Crystal & Method & Density [g/cm3] \\
\hline
amorphous (SiO$_{2}$)$_{0.718}$(Ta$_{2}$O$_{5}$)$_{0.244}$(Y$_{2}$O$_{3}$)$_{0.038}$ & an ML model of a learned potential & 4.22 \\